Machine-learning estimates:

crystal	method	unrelaxed W_sep [J/m^2]
single-layer MoSSe (Se side down) on a VS2 electrode	ML-r2SCAN+rVV10	0.35
single-layer MoTe2 on a Pd(110) electrode	ML-r2SCAN+rVV10	1.70